Surrogate-model predictions

{"compound": "R3̄ MnTiO₃(101̄4) covered by Pnma TiSi(110)", "method": "estimated r2SCAN+rVV10", "remark": "this method failed a lab check: work of separation", "work of separation [J/m²]": 1.98}
{"compound": "P4₂/mnm MgF₂(110) covered by Pm3̄m ZrRu(110)", "method": "estimated r2SCAN+rVV10", "remark": "this method failed a lab check: work of separation", "work of separation [J/m²]": 1.04}
{"compound": "Fd3̄m Ge(111) covered by I4₁/amd ScVO₄(100)", "method": "estimated r2SCAN+rVV10", "work of separation [J/m²]": 0.84}
{"compound": "Fd-3m Ge(110) on Pna21 BiInO3(100)", "method": "estimated r2SCAN+rVV10", "work of separation [J/m²]": 1.49}
{"compound": "Pnma IrGe(011) on P-6m2 ZrTe(10-10)", "method": "estimated r2SCAN+rVV10", "work of separation [J/m²]": 0.77}
{"compound": "I4/mcm V₅Si₃(110) covered by P6₃/mmc AuSn(101̄0)", "method": "estimated r2SCAN+rVV10", "work of separation [J/m²]": 2.7}
{"compound": "Pnma NiGe(101) covered by P6₃/mmc Mg(101̄0)", "method": "estimated r2SCAN+rVV10", "work of separation [J/m²]": 2.17}
{"compound": "Fm3̄m YH₂(111) covered by R3̄m Sb(0001)", "method": "estimated r2SCAN+rVV10", "work of separation [J/m²]": 0.82}
{"compound": "R3̄m RbHoS₂(112̄0) covered by I4/mmm Na₂HgO₂(110)", "method": "estimated r2SCAN+rVV10", "work of separation [J/m²]": 0.53}
{"compound": "Im-3m Mo(100) on R-3m RbLuSe2(10-11)", "method": "estimated r2SCAN+rVV10", "remark": "this method failed a lab check: work of separation", "work of separation [J/m²]": 1.09}
{"compound": "P-31c Ti3O(0001) on P-3m1 ZrSe2(0001)", "method": "estimated r2SCAN+rVV10", "remark": "this method failed a lab check: work of separation", "work of separation [J/m²]": 2.32}
{"compound": "P6₃/mmc WS₂(0001) covered by Pm3̄m SrTl(111)", "method": "estimated r2SCAN+rVV10", "remark": "this method failed a lab check: work of separation", "work of separation [J/m²]": 1.01}
{"compound": "Pm3̄m TiTc(100) covered by I4/mcm Cr₅B₃(112)", "method": "estimated r2SCAN+rVV10", "work of separation [J/m²]": 5.74}
{"compound": "P4/mbm RbAlF₄(001) covered by Pnma LaBO₃(101)", "method": "estimated r2SCAN+rVV10", "work of separation [J/m²]": 0.4}
{"compound": "R3̄m Bi₄Se₃(0001) covered by P6̄m2 ZrTe(112̄0)", "method": "estimated r2SCAN+rVV10", "work of separation [J/m²]": 1.31}
{"compound": "Pm3̄m CuAu₃(100) covered by P6₃/mmc Cd(101̄0)", "method": "estimated r2SCAN+rVV10", "work of separation [J/m²]": 2.22}